Estimated by a model fitted to DFT

1. 4H-SiC (space group P63mc), 1NN complex of P substituting for Si with the Sn_Si substitutional defect: estimated HSE06 binding energy with pair and constituents neutral 0.03 eV